Machine-learning estimates, not calculations

Within estimated HSE06, Ga hopping via vacancies in GeO2 (P42/mnm) (rutile, on Ge's site, paired with a vacancy of Ge, charge -5) is found to have a migration enthalpy of 2.5 eV.

Nb in interstitial configuration in the +5 charge state in Ga2O3 (C2/m) (β-phase) was studied in ML-HSE06, where its long-range migration barrier equals 1.65 eV.

Within ML-predicted HSE06, I migration by the vacancy mechanism in SiC (P63mc) (4H, on Si's site, paired with a vacancy of Si, charge +2) is found to have a kinetic barrier to long-range diffusion of 5.87 eV.

The Sb interstitial with charge 0 in Al2O3 (θ-phase) was studied in estimated r2SCAN, where its migration barrier equals 0.27 eV.

Within ML-r2SCAN, the interstitial Ru atom in the 0 charge state in LiTaO3 (R3c) (rhombohedral) is found to have a long-range migration barrier of 1.39 eV.

Within surrogate DFT (r2SCAN), diffusion of interstitial vanadium in aluminium arsenide (AlAs) (q=-1) is found to have a migration barrier of 1.36 eV.

Within ML-estimated HSE06, Cr migration by the interstitial mechanism in CaF2 (Fm-3m) (fluorite-type, charge +2) is found to have a diffusion barrier of 1.69 eV.

Within ML-estimated r2SCAN, vacancy-assisted As on Ti sites (with V_Ti) with charge -3 in TiO2 (rutile) is found to have a migration barrier of 1.84 eV.